Predictions of a model fitted to DFT for known or invented materials (not calculations):

Crystal, Method, Result
"interface of InP0.6875As0.3125 with In0.5Ga0.5As0.6875Sb0.3125, (001) orientation, at the in-plane lattice constant of InP", ML-HSE06 + SOC, estimated band gap of In0.5Ga0.5As0.6875Sb0.3125 0.37 eV
"interface of In0.25Al0.25Ga0.5As with Al0.125Ga0.875As0.75Sb0.25, (110) orientation, at the in-plane lattice constant of Zn0.625Cd0.375S0.125Se0.875", ML-HSE06 + SOC, estimated band gap of Al0.125Ga0.875As0.75Sb0.25 0.9 eV
"interface of Ga0.75Al0.25As with AlSb0.1875As0.8125, (110) orientation, at the in-plane lattice constant of In0.3125Ga0.6875P", ML-HSE06 + SOC, estimated band gap of AlAs0.8125Sb0.1875 1.2 eV
"interface of Al0.4375Ga0.5625As0.6875P0.3125 with silicon, (110) orientation, at the in-plane lattice constant of GaAs", ML-HSE06 + SOC, estimated band gap of Si 0.9 eV
"interface of Ga0.6875In0.3125P with zinc selenide, (001) orientation, at the in-plane lattice constant of GaAs", ML-HSE06 + SOC, estimated band gap of ZnSe 2.3 eV
In0.375Ga0.625As0.3125P0.6875/In0.0625Al0.9375P on AlAs0.8125P0.1875(001), ML-HSE06 + SOC, estimated band gap of In0.0625Al0.9375P 2.0 eV
"interface of Ga0.625Al0.375As with Ge0.875Si0.125, (001) orientation, at the in-plane lattice constant of Si0.75Ge0.25", ML-HSE06 + SOC, estimated band gap of Si0.125Ge0.875 0.7 eV
"interface of AlSb0.25P0.75 with Mg0.8125Zn0.1875Se, (110) orientation, at the in-plane lattice constant of Ge", ML-HSE06 + SOC, estimated band gap of Zn0.1875Mg0.8125Se 3.2 eV
"interface of In0.0625Al0.6875Ga0.25As0.1875Sb0.8125 with Al0.125Ga0.875As, (110) orientation, at the in-plane lattice constant of GaSb", ML-HSE06 + SOC, estimated band gap of Ga0.875Al0.125As 0.26 eV
"interface of Al0.3125Ga0.6875As0.5P0.5 with Ga0.1875In0.8125P, (001) orientation, at the in-plane lattice constant of InP", ML-HSE06 + SOC, estimated band gap of In0.8125Ga0.1875P 1.4 eV
"interface of InP0.125As0.875 with Al0.1875In0.8125P, (001) orientation, at the in-plane lattice constant of InP", ML-HSE06 + SOC, estimated band gap of In0.8125Al0.1875P 1.7 eV
"interface of InP0.4375As0.5625 with In0.75Al0.25As0.6875Sb0.3125, (001) orientation, at the in-plane lattice constant of GaSb", ML-HSE06 + SOC, estimated band gap of In0.75Al0.25As0.6875Sb0.3125 0.51 eV
"interface of zinc selenide with Ga0.375Al0.625As, (001) orientation, at the in-plane lattice constant of GaAs", ML-HSE06 + SOC, estimated band gap of Al0.625Ga0.375As 2.0 eV
"interface of Ga0.25Al0.75As with Ge0.3125Si0.6875, (110) orientation, at the in-plane lattice constant of GaAs", ML-HSE06 + SOC, estimated band gap of Si0.6875Ge0.3125 0.9 eV
"interface of In0.5625Al0.3125Ga0.125P with Ga0.25Al0.75P, (001) orientation, at the in-plane lattice constant of In0.875Ga0.125As", ML-HSE06 + SOC, estimated band gap of Al0.75Ga0.25P 0.8 eV
"interface of In0.125Ga0.875As0.6875P0.3125 with zinc selenide, (001) orientation, at the in-plane lattice constant of In0.0625Al0.9375As", ML-HSE06 + SOC, estimated band gap of ZnSe 2.3 eV
"interface of Al0.875Ga0.125As0.1875P0.6875Sb0.125 with Al0.5625Ga0.4375As0.8125P0.1875, (001) orientation, at the in-plane lattice constant of GaAs", ML-HSE06 + SOC, estimated band gap of Al0.5625Ga0.4375As0.8125P0.1875 1.9 eV
In0.75Ga0.25As/In0.625Al0.375As0.5625P0.4375 on InAs0.375P0.625(001), ML-HSE06 + SOC, estimated band gap of In0.625Al0.375As0.5625P0.4375 1.4 eV
"interface of In0.4375Al0.5625As0.5625Sb0.4375 with cadmium selenide, (001) orientation, at the in-plane lattice constant of InAs", ML-HSE06 + SOC, estimated band gap of CdSe 1.3 eV
AlAs0.8125Sb0.1875/Al0.375Ga0.625As on GaAs(001), ML-HSE06 + SOC, estimated band gap of Al0.375Ga0.625As 1.8 eV
"interface of In0.25Ga0.75As0.125Sb0.875 with In0.8125Ga0.1875P0.6875Sb0.3125, (110) orientation, at the in-plane lattice constant of In0.9375Ga0.0625As", ML-HSE06 + SOC, estimated band gap of In0.8125Ga0.1875P0.6875Sb0.3125 0.57 eV
InAs0.3125P0.6875/In0.625Ga0.375As0.5625P0.4375 on InAs0.375P0.625(001), ML-HSE06 + SOC, estimated band gap of In0.625Ga0.375As0.5625P0.4375 0.8 eV
"interface of Mg0.0625Cd0.9375Te with Hg0.5Mg0.5S0.25Te0.75, (001) orientation, at the in-plane lattice constant of MgS0.25Te0.75", ML-HSE06 + SOC, estimated band gap of Hg0.5Mg0.5S0.25Te0.75 1.1 eV
"interface of Ga0.6875In0.3125P with Ga0.0625Al0.9375As, (001) orientation, at the in-plane lattice constant of In0.1875Ga0.8125As", ML-HSE06 + SOC, estimated band gap of Al0.9375Ga0.0625As 1.9 eV